Machine-learning estimates for known or invented materials (not first-principles results):

Crystal, Symmetry, Case, Method, Remark, Result
Ag6CaY, P-3m1, -, ML-r2SCAN, -, plasma frequency 4.65 eV
Ac2O4SiTe, Pbcm, native Te interstitial (Te_i), ML-HSE06, further charges may be stable, transition level above valence band (+1/0) 0.91 eV
N in Ni at 500 K, -, -, ML-r2SCAN, -, free energy of segregation to grain boundaries -0.89 eV
Ca12Mg7SnRh2, P4mm, -, ML-r2SCAN, -, phonon-limited resistivity at 300 K 28.4 μΩ cm
palladium, P6_3/mmc, Nb as a dilute alloying solute, ML-r2SCAN, -, heat of solution from its element -2.45 eV
hexagonal YCuO2(11-20) grown on cubic PbSe(100), -, -, ML-r²SCAN+rVV10 with HSE06 band edges, -, valence offset (film less substrate) -1.18 eV
B2K3O12Sb3, P-62m, -, ML-r2SCAN, -, hole mass 9.0 m_e
Al6Pb3S8Se10, Pmn2_1, -, ML-r2SCAN, -, electronic permittivity by r2SCAN 7.11
"In0.3125Al0.375Ga0.3125As0.4375P0.5625/Ge heterojunction, coherently strained to (001)-oriented GaAs", -, -, ML-HSE06 + spin-orbit coupling, this method failed a lab check, hole barrier from the first layer into the second -0.99 eV
Ag7La, C2/m, -, ML-r2SCAN, -, plasma frequency 4.23 eV
PbHfGe2O7, C2, (110) surface, ML-r2SCAN, -, ionization energy 6.77 eV
melt-quenched amorphous Se0.8Sn0.08As0.07Ge0.05, -, -, ML-r2SCAN, a learned potential made the glass, static dielectric constant 9.9